# Output of a DFT surrogate for materials that may not exist

We ran ML-DFT-r2SCAN on barium zirconium fluoride (Ba3ZrF10) (space group Cmcm) (at T = 300 K) and found that its lattice contribution to the thermal conductivity with 100 nm grains is 0.89 W m⁻¹ K⁻¹.

We ran ML-DFT-r2SCAN on lithium thulium tungsten oxide (LiTmW2O8) (space group P2/c) (at T = 300 K) and found that its lattice contribution to the thermal conductivity with 100 nm grains is 1.67 W m⁻¹ K⁻¹.

We ran ML-r2SCAN+rVV10 on Ba10SrTe8Se4 (space group I4/mmm) (at T = 300 K) and found that its lattice contribution to the thermal conductivity with 100 nm grains is 2.21 W m⁻¹ K⁻¹.

When K2Mg2Si4O11 (space group P-1) (at T = 300 K) is calculated with ML-DFT-r2SCAN, the lattice contribution to the thermal conductivity with 100 nm grains is 1.62 W m⁻¹ K⁻¹.

We ran ML-DFT-r2SCAN on CaZr2O5 (space group C2/c) (at 300 K) and found that its lattice contribution to the thermal conductivity with 100 nm grains is 2.56 W m⁻¹ K⁻¹.

When thallium iron selenide (TlFeSe2) (space group C2/m) (at T = 300 K) is calculated with ML-r2SCAN+rVV10, the lattice contribution to the thermal conductivity with 100 nm grains is 0.59 W m⁻¹ K⁻¹.

When Ba2SrCdSb2O (space group Immm) (at T = 300 K) is calculated with ML-r2SCAN+rVV10, the lattice contribution to the thermal conductivity with 100 nm grains is 1.37 W m⁻¹ K⁻¹.

We ran ML-DFT-r2SCAN on silver indium gallium sulfide (Ag2InGaS4) (space group R3) (at T = 300 K) and found that its lattice contribution to the thermal conductivity with 100 nm grains is 0.56 W m⁻¹ K⁻¹.

We ran ML-r2SCAN+U on Al4Ta2O9 (space group P-3c1) (at 300 K) and found that its lattice contribution to the thermal conductivity with 100 nm grains is 7.0 W m⁻¹ K⁻¹.

We ran ML-r2SCAN+U on YCu3Si4O12 (space group C2/c) (at T = 300 K) and found that its lattice contribution to the thermal conductivity with 100 nm grains is 2.09 W m⁻¹ K⁻¹.

When bismuth nickel gallium sulfide (Bi3NiGaS7) (space group P6_3) (at T = 300 K) is calculated with ML-DFT-r2SCAN, the lattice contribution to the thermal conductivity with 100 nm grains is 0.85 W m⁻¹ K⁻¹.

When olivine magnesium manganese silicate (at T = 300 K) is calculated with ML-r2SCAN+U, the lattice contribution to the thermal conductivity with 100 nm grains is 4.4 W m⁻¹ K⁻¹.

We ran ML-r2SCAN+rVV10 on thallium scandium tin sulfide (Tl2Sc2SnS6) (space group C2/m) (at T = 300 K) and found that its lattice contribution to the thermal conductivity with 100 nm grains is 0.98 W m⁻¹ K⁻¹.

We ran ML-r2SCAN+U on thallium scandium chromium oxide (Tl2ScCrO4) (space group P-3m1) (at T = 300 K) and found that its lattice contribution to the thermal conductivity with 100 nm grains is 7.5 W m⁻¹ K⁻¹.

We ran ML-r2SCAN+rVV10 on UCuCdSnSe4 (space group I-4) (at T = 300 K) and found that its lattice contribution to the thermal conductivity with 100 nm grains is 0.60 W m⁻¹ K⁻¹.

When bismuth indium selenide (BiIn2Se4) (space group P4/nnc) (at T = 300 K) is calculated with ML-r2SCAN+rVV10, the lattice contribution to the thermal conductivity with 100 nm grains is 1.18 W m⁻¹ K⁻¹.

When BeSe (beryllium selenide) (space group Fm-3m) (at T = 300 K) is calculated with ML-r2SCAN+rVV10, the lattice contribution to the thermal conductivity with 100 nm grains is 10.4 W m⁻¹ K⁻¹.

When Li2MnSn3O8 (space group R-3m) (at 300 K) is calculated with ML-r2SCAN+U, the lattice contribution to the thermal conductivity with 100 nm grains is 5.9 W m⁻¹ K⁻¹.

When calcium lead ruthenium oxide (CaPbRuO5) (space group C2/c) (at T = 300 K) is calculated with ML-DFT-r2SCAN, the lattice contribution to the thermal conductivity with 100 nm grains is 1.68 W m⁻¹ K⁻¹.

When YHBr2 (space group P6_3/mmc) (at T = 300 K) is calculated with ML-r2SCAN+rVV10, the lattice contribution to the thermal conductivity with 100 nm grains is 5.8 W m⁻¹ K⁻¹.

We ran ML-DFT-r2SCAN on Cs3SiF7 (space group P4/mbm) (at T = 300 K) and found that its lattice contribution to the thermal conductivity with 100 nm grains is 0.64 W m⁻¹ K⁻¹.

When Mg2C (dimagnesium carbide) (space group Fm-3m) (at T = 300 K) is calculated with ML-DFT-r2SCAN, the lattice contribution to the thermal conductivity with 100 nm grains is 17.8 W m⁻¹ K⁻¹.

When magnesium nickel tungsten oxide (MgNi2W3O12) (space group P2/c) (at T = 300 K) is calculated with ML-r2SCAN+U+rVV10, the lattice contribution to the thermal conductivity with 100 nm grains is 3.89 W m⁻¹ K⁻¹.

We ran ML-DFT-r2SCAN on strontium niobium fluoride (SrNbF7) (space group R32) (at T = 300 K) and found that its lattice contribution to the thermal conductivity with 100 nm grains is 0.90 W m⁻¹ K⁻¹.

We ran ML-DFT-r2SCAN on Sn2PbSeO7 (space group P2_12_12_1) (at T = 300 K) and found that its lattice contribution to the thermal conductivity with 100 nm grains is 0.77 W m⁻¹ K⁻¹.

We ran ML-r2SCAN+U on zinc calcium fluoride (ZnCa2F6) (space group P4_2/mnm) (at T = 300 K) and found that its lattice contribution to the thermal conductivity with 100 nm grains is 3.10 W m⁻¹ K⁻¹.

We ran ML-DFT-r2SCAN on La3Bi3Sb26O48 (space group C2) (at T = 300 K) and found that its lattice contribution to the thermal conductivity with 100 nm grains is 0.74 W m⁻¹ K⁻¹.

We ran ML-DFT-r2SCAN on Ca5GeN4 (space group R3m) (at T = 300 K) and found that its lattice contribution to the thermal conductivity with 100 nm grains is 2.53 W m⁻¹ K⁻¹.

When tin zinc manganese fluoride (SnZnMn2F8) (space group Cmmm) (at T = 300 K) is calculated with ML-r2SCAN+U, the lattice contribution to the thermal conductivity with 100 nm grains is 1.87 W m⁻¹ K⁻¹.

We ran ML-r2SCAN+U on Ra2CoSbO6 (space group I4/mmm) (at T = 300 K) and found that its lattice contribution to the thermal conductivity with 100 nm grains is 3.48 W m⁻¹ K⁻¹.

When Ag2Al2Te3Se (space group Cc) (at 300 K) is calculated with ML-r2SCAN+rVV10, the lattice contribution to the thermal conductivity with 100 nm grains is 0.67 W m⁻¹ K⁻¹.

When copper cadmium indium selenide (CuCd2InSe4) (space group I-42m) (at T = 300 K) is calculated with ML-r2SCAN+rVV10, the lattice contribution to the thermal conductivity with 100 nm grains is 2.17 W m⁻¹ K⁻¹.